Surrogate-model predictions

1. Ti₃O(101̄0) on B₆O(101̄1): ML-estimated r2SCAN+rVV10 (remark: this method failed a lab check: work of separation) ideal work of separation (W_sep) 3.9 J/m²
2. ZnSe(110) on CuBSe₂(101): ML-estimated r2SCAN+rVV10 ideal work of separation (W_sep) 0.7 J/m²